ML estimates for materials that may not exist

Calculations on La2O3-SiO2-SrO glass (32.5 mol% La2O3 and 13.2 mol% SrO, balance SiO2) with an ML model of a learned potential yield a density ρ of 4.76 g/cm³.
With ML-r²SCAN+rVV10, we obtain for single-layer ZrS3 supported on Ir(111) an ideal work of separation (unrelaxed) of 2.01 J/m2.
With ML-r²SCAN+rVV10 with HSE06 band edges, we obtain for a film of Nb2C(100) on Bi4Ge3O12(100) (remark: this method failed a lab check) an electron injection barrier of 1.71 eV.
With ML-r²SCAN with HSE06's shift, we obtain for SnO2-ZrO2-Y2O3 glass (41.5 mol% ZrO2 and 9.3 mol% Y2O3, balance SnO2) (remark: a learned potential made the glass; this method failed a lab check) a predicted Tauc gap of 3.96 eV.